Rough figures, taken from calculations and perturbed at random

{"formula": "rutile (titanium dioxide)", "case": "(Ga_Ti–Ga_Ti) defect complex", "xc": "approximate HSE06", "remark": "sensitive to the host's soft mode; Ga_Ti–Ga_Ti can rearrange into a lower defect", "binding energy (positive = bound) for neutral pair from neutral constituents [eV]": 0.01}